Task: estimate the ML-DFT-HSE06 result for a (100)-oriented surface of MnZnSb4O8 (P4_2/mbc) (from the bulk band edges).
Answer: ionization potential 6.55 eV

Q: What does ML-DFT-HSE06 give for a (011)-oriented surface of KAuSe5 (Ibam) (from the bulk band edges)?
A: The ionization potential is 5.41 eV.